Properties predicted by machine learning for materials that may not exist

ML-DFT (r2SCAN) predicts that ZnCrTiS4 (Imma) has a vibrational Helmholtz energy A_vib at 600 K of -102 meV/atom. ML-DFT (r2SCAN) predicts that Heusler Co₂TiGa has a vibrational Helmholtz energy A_vib at 600 K of -106 meV/atom. ML-r2SCAN+U predicts that Nb2Co(SO4)2(TeO3)2 (P-1) has a vibrational Helmholtz energy A_vib at 600 K of -33 meV/atom. ML-r2SCAN+U gives lead(II) selenate (PbSeO₄) (Pnma, #62) a vibrational Helmholtz energy A_vib at 600 K of -92 meV/atom. ML-DFT (r2SCAN) gives BaRu₄Bi₁₂ (Im3̄, #204) a vibrational Helmholtz energy A_vib at 600 K of -238 meV/atom. ML-DFT (r2SCAN) gives Mg₂AlSbN₄ (Pmn2₁, #31) a vibrational Helmholtz energy A_vib at 600 K of -4 meV/atom. ML-DFT (r2SCAN) predicts that La₃YO (Pm3̄m, #221) has a vibrational Helmholtz energy A_vib at 600 K of -206 meV/atom. ML-DFT (r2SCAN) predicts that K₃RaMg₅F₁₅ (P4̄m2, #115) has a vibrational Helmholtz energy A_vib at 600 K of -89 meV/atom. ML-r2SCAN+rVV10 gives Rh2MnS4 (Fd-3m) a vibrational Helmholtz energy A_vib at 600 K of -92 meV/atom. ML-DFT (r2SCAN) predicts that Cd₆HfO₁₂ (Amm2, #38) has a vibrational Helmholtz energy A_vib at 600 K of -90 meV/atom. ML-DFT (r2SCAN) predicts that Ac₃La₃Y₂In₄Ag₄ (R32, #155) has a vibrational Helmholtz energy A_vib at 600 K of -266 meV/atom. ML-DFT (r2SCAN) gives Cd₃S₄ (Fd3̄m, #227) a vibrational Helmholtz energy A_vib at 600 K of -174 meV/atom. ML-DFT (r2SCAN) predicts that Ni₂Sb₂SeS (P1̄, #2) has a vibrational Helmholtz energy A_vib at 600 K of -157 meV/atom. ML-DFT (r2SCAN) predicts that K3ReO2(CrN)4 (P1) has a vibrational Helmholtz energy A_vib at 600 K of -73 meV/atom. ML-r2SCAN+rVV10 predicts that MgBeSe₂ (P4̄m2, #115) has a vibrational Helmholtz energy A_vib at 600 K of -107 meV/atom. ML-DFT (r2SCAN) predicts that Hf6Pt16Ge7 (Fm-3m) has a vibrational Helmholtz energy A_vib at 600 K of -202 meV/atom. ML-DFT (r2SCAN) gives NaCa4MnSiO9 (P-6m2) a vibrational Helmholtz energy A_vib at 600 K of -45 meV/atom. ML-r2SCAN+rVV10 gives C2H8B2F6GaNO (Cmcm) a vibrational Helmholtz energy A_vib at 600 K of 108 meV/atom. ML-DFT (r2SCAN) gives Ca₄Y₃Bi₉O₄ (Pm3̄m, #221) a vibrational Helmholtz energy A_vib at 600 K of -204 meV/atom. ML-r2SCAN+U gives Sc₃V₂Cd₂CSe₃O₉ (C2/c, #15) a vibrational Helmholtz energy A_vib at 600 K of -67 meV/atom. ML-DFT (r2SCAN) gives CsRbWO₂F₄ (Ama2, #40) a vibrational Helmholtz energy A_vib at 600 K of -130 meV/atom. ML-r2SCAN+U gives YNiO3 (R-3) a vibrational Helmholtz energy A_vib at 600 K of -48 meV/atom. ML-DFT (r2SCAN) gives SbO₂(OH) (P2₁/c, #14) a vibrational Helmholtz energy A_vib at 600 K of 40 meV/atom. ML-DFT (r2SCAN) predicts that Mg2GeO4 (Imma) has a vibrational Helmholtz energy A_vib at 600 K of -6 meV/atom. ML-r2SCAN+rVV10 predicts that TlYTe₂ (R3̄m, #166) has a vibrational Helmholtz energy A_vib at 600 K of -260 meV/atom. ML-DFT (r2SCAN) predicts that SrBeGeO₄ (Cc, #9) has a vibrational Helmholtz energy A_vib at 600 K of -26 meV/atom. ML-DFT (r2SCAN) predicts that UAs3 (P-1) has a vibrational Helmholtz energy A_vib at 600 K of -186 meV/atom. ML-DFT (r2SCAN) gives MgSi₃C₂N₂ (Pmn2₁, #31) a vibrational Helmholtz energy A_vib at 600 K of 44 meV/atom. ML-DFT (r2SCAN) gives K₂Ru₂O₇ (C2/m, #12) a vibrational Helmholtz energy A_vib at 600 K of -99 meV/atom. ML-r2SCAN+rVV10 predicts that CaZnS₂ (Pmc2₁, #26) has a vibrational Helmholtz energy A_vib at 600 K of -136 meV/atom. ML-r2SCAN+rVV10 gives CsAcSe2 (R-3m) a vibrational Helmholtz energy A_vib at 600 K of -248 meV/atom. ML-DFT (r2SCAN) predicts that La₆In₃Cu₆Ni₆Pt₁₄ (R3m, #160) has a vibrational Helmholtz energy A_vib at 600 K of -203 meV/atom.